Pt2AsGe (Pmmn) by ML-r²SCAN => transverse acoustic velocity 1.58 km s⁻¹
RbMnHP3O10 (P-1) by ML-r²SCAN+U => transverse acoustic velocity 2.88 km s⁻¹
YNa3S3 (P4/n) by ML-r²SCAN => transverse acoustic velocity 2.74 km s⁻¹
Na2CaP2S6·8H2O (C2/c) by ML-r²SCAN+rVV10 => transverse acoustic velocity 2.32 km s⁻¹
Gd4AlAs3 (Pm-3m) by ML-r²SCAN => transverse acoustic velocity 2.49 km s⁻¹
AcCu2In6 (P6/mmm) by ML-r²SCAN => transverse acoustic velocity 1.57 km s⁻¹
Ca(OH)Br (Pnma) by ML-r²SCAN+rVV10 => transverse acoustic velocity 2.12 km s⁻¹
AgV2(As2O7)2 (P-1) by ML-r²SCAN+U => transverse acoustic velocity 2.80 km s⁻¹
Ca4In3Ge4 (C2/m) by ML-r²SCAN => transverse acoustic velocity 2.32 km s⁻¹
MgRu5 (Pbcm) by ML-r²SCAN => transverse acoustic velocity 3.44 km s⁻¹
La10ZnGe (I4mm) by ML-r²SCAN => transverse acoustic velocity 1.53 km s⁻¹
TmAgSe2 (P212121) by ML-r²SCAN => transverse acoustic velocity 1.84 km s⁻¹